The following values are all machine-learning estimates of the named functional's results, rather than calculations or measurements. Some random noise has been added.

At the surrogate r2SCAN+rVV10 level, the relaxed separation work for the Ir (111)/KCl (001) (rock salt structure) interface after the addition of H impurities at 5.1e14 cm⁻² (remark: this method failed a lab check: a work of adhesion's change between two substrates) is 0.38 J/m².
With the surrogate r²SCAN functional, the work of separation (relaxed separated slabs minus the joined interface, per unit area, with the impurity on its preferred side) for the Mo (110)/TaN-terminated Ta2N (10-11) (ε-Fe2N structure) interface after the addition of 4.9e14 atoms/cm² of N (remark: not checked against measurements) works out to 2.9 J/m².
Question: For an overlayer of Pd (111) on ZrO2 (111) (baddeleyite structure) with 12.1 Mn atoms per square nanometre at the buried interface (remark: not checked against measurements), what is the separation energy per unit area (after relaxation, impurity kept on the side that minimizes the energy) in surrogate r²SCAN? Answer: 1.71 J/m².
The work of separation after relaxation for TaN-terminated TaN (10-11) (tungsten carbide structure) coated with Pd (001), with 1.0e15 Cl atoms per square centimetre at the boundary (remark: not checked against measurements), according to surrogate r²SCAN, is 0.3 J/m².
According to surrogate r2SCAN+rVV10, the work of separation (relaxed, with the impurity staying on whichever surface gives the lower energy) for the Cr (110)-on-Zr-terminated Zr2SnC (0001) (211 MAX structure) interface carrying S at an areal density of 13.3 nm^-2 (remark: this method has passed no lab check, and failed one on pairs that react) equals 3.0 J/m².
For an overlayer of W (110) on Mo-terminated Mo2B (001) (CuAl2 structure) with S at a coverage of 0.44 ML at the buried interface (remark: this method has passed no lab check, and failed one on pairs that react), surrogate r2SCAN+rVV10 gives the relaxed adhesion energy (work per area to split the interface, minimized over which surface keeps the impurity) as about 2.06 J/m².
